A fitted model's guesses for materials that may not exist

ML-r2SCAN+SOC predicts that SrRbNaI$_4$ in Imma has an energy separation of the spin-split valence bands of 0.00 meV.

ML-r2SCAN+SOC predicts that Ti$_3$La$_3$Cs$_8$Sb$_5$S$_{19}$ in P$\bar{3}$m1 has an energy separation of the spin-split valence bands of 0.00 meV.

ML-r2SCAN+SOC predicts that Sn$_2$ScLiS$_5$ in Cmc2$_1$ has an energy separation of the spin-split valence bands of 0.45 meV.

ML-r2SCAN+SOC gives Rb2TiIBr5 in I4mm an energy separation of the spin-split valence bands of 0.00 meV.